Machine-learning estimates, not calculations

Within estimated HSE06, the B_C-Cl_i complex in diamond (C) is found to have a binding energy (positive if they attract) (between neutral defects) of 4.89 eV.

Within estimated HSE06, Sr on the Ge sublattice directly beside Ca occupying one Ge site in diamond-cubic Ge is found to have a charge-neutral pair binding energy of 1.83 eV.

Within ML-HSE06, a nearest-neighbor pair of the Zn vacancy and P in place of one Zn atom in wurtzite ZnO (P63mc) is found to have a binding energy (positive if they attract) (Fermi level at the valence band's top) of 1.16 eV.

Fe at an interstitial site paired with C substituting for N at nearest-neighbour distance in Si2N2O (Cmc21) was studied in ML-HSE06, where its stabilization energy of the pair in C_N(0) + Fe_i(+1) → C_N–Fe_i(+1) equals 1.13 eV.

Within ML-HSE06, Mn on Hf's site next to Si on O's site in monoclinic HfO2 is found to have a binding energy (positive if they attract) (Mn_Hf(-2) + Si_O(0) → Mn_Hf–Si_O(-2)) of 1.39 eV.

Within surrogate DFT-HSE06, a pair made of substitutional Zr on the Mo site and the vanadium interstitial in molybdenite (MoS₂) (P6₃/mmc, No. 194) is found to have a binding energy of the complex (energy released on pairing) for Zr_{Mo}⁻² + vanadiumᵢ⁺² -> (Zr_{Mo}–vanadiumᵢ)⁰ of 1.75 eV.

Within estimated HSE06, P substituting for Al in the first coordination shell of Mg at a site normally held by Al in α-Al2O3 (R-3c) is found to have a binding energy (positive if they attract) (Fermi level at the conduction band's bottom) of -1.1 eV.

Within surrogate HSE06, a complex of yttrium in place of one zirconium atom and a carbon interstitial in monoclinic ZrO2 is found to have a charge-conserving binding energy for Y_Zr(-1) + C_i(+1) → Y_Zr–C_i(0) of 0.47 eV.